Approximate values from a learned model for real and hypothetical materials (not simulated directly):

[ML-r²SCAN] VTeSe2 [P1]: cohesive energy = 3.57 eV/atom
[ML-r²SCAN] Ti₃₇Fe₁₈Sb₁₀ [Pmmn]: cohesive energy = 4.67 eV/atom
[ML-r²SCAN] IrCu₈ [I4/mmm]: cohesive energy = 4.21 eV/atom
[ML-r²SCAN] LaNiAuAl [F-43m]: cohesive energy = 4.36 eV/atom
[ML-r²SCAN] Lu2CuBaAs2O2 [P-4m2]: cohesive energy = 5.48 eV/atom
[ML-r²SCAN] Nb₁₂RuWAu₂ [P3̄m1]: cohesive energy = 6.28 eV/atom
[ML-r²SCAN] V₂Cr₄Al₃C₃ [C2/c]: cohesive energy = 5.05 eV/atom
[ML-r²SCAN] NbCo₄Rh [F4̄3m]: cohesive energy = 5.26 eV/atom
[ML-r²SCAN] NaNb(AcO₃)₂ [R3̄]: cohesive energy = 6.46 eV/atom
[ML-r²SCAN] Ba₂TeF₂ [I4/mmm]: cohesive energy = 5.04 eV/atom
[ML-r²SCAN] In₂Te₂Se [Immm]: cohesive energy = 2.83 eV/atom
[ML-r²SCAN] Cr4ZnYN2 [P-6m2]: cohesive energy = 4.21 eV/atom
[ML-r²SCAN] Zr3Nb9InGa3Ni8 [Cmmm]: cohesive energy = 5.47 eV/atom
[ML-r²SCAN] TiSn₅O₁₂ [P2]: cohesive energy = 5.15 eV/atom
[ML-r2SCAN+rVV10] Ra₃In₂Fe₆Se₁₂S₃ [P1̄]: cohesive energy = 4.11 eV/atom
[ML-r²SCAN] MoUO₄ [C2/c]: cohesive energy = 6.60 eV/atom
[ML-r²SCAN] Zr₄Ta₄Al₂B₉Ru₃ [P6̄m2]: cohesive energy = 7.02 eV/atom
[ML-r²SCAN] Si3AgAs3Au [Pbcm]: cohesive energy = 3.60 eV/atom
[ML-r²SCAN] NiHg₂AuS₄O₁₆ [Cm]: cohesive energy = 3.84 eV/atom
[ML-r²SCAN] Hf₃Rh₂Li [C2/c]: cohesive energy = 5.87 eV/atom
[ML-r²SCAN] Mn₂Co₄NiBiB₂ [P4/mbm]: cohesive energy = 4.55 eV/atom
[ML-r²SCAN] La₂ReSnC [Pmn2₁]: cohesive energy = 5.83 eV/atom
[ML-r2SCAN+rVV10] In₁₆Sn₁₆GeP₃₁ [Amm2]: cohesive energy = 3.49 eV/atom
[ML-r²SCAN] Hf₆Ru₁₆Ge₇ [Fm3̄m]: cohesive energy = 6.22 eV/atom